Predictions of a model fitted to DFT for materials that may not exist (not simulated directly).

When Sr2NiF6 (Cmce) is calculated with ML-r2SCAN+U, the electron band mass is 27.1 m_e.